ML estimates for materials that may not exist (not simulated directly):

Q: What does ML-DFT (r2SCAN) give for melt-quenched amorphous Al$_{0.61}$Si$_{0.39}$O$_{1.15}$N$_{0.363}$ (remark: a learned potential made the glass)?
A: The formation energy is -2.53 eV/atom.

Q: What does ML-DFT (r2SCAN) give for amorphous Se74Y26 oxynitride with 9% N (remark: a learned potential made the glass)?
A: The formation energy is -1.93 eV/atom.

Task: estimate the ML-DFT (r2SCAN) result for melt-quenched amorphous (SiO$_2$)$_{0.884}$(Al$_2$O$_3$)$_{0.053}$(MgO)$_{0.063}$ (remark: a learned potential made the glass).
Answer: formation energy -2.92 eV/atom

Q: What does ML-DFT (r2SCAN) give for melt-quenched amorphous 59.3Al$_2$O$_3$·25.9La$_2$O$_3$·14.8SiO$_2$ (remark: a learned potential made the glass)?
A: The formation energy is -3.30 eV/atom.